Ca<sub>3</sub>(SH)<sub>4</sub>S (C2); ML-DFT-HSE06; predicted band gap E<sub>g</sub> 4.1 eV
Sr<sub>10</sub>InFe<sub>4</sub>O<sub>20</sub> (P2<sub>1</sub>/c); ML-DFT-HSE06; predicted band gap E<sub>g</sub> 0.2 eV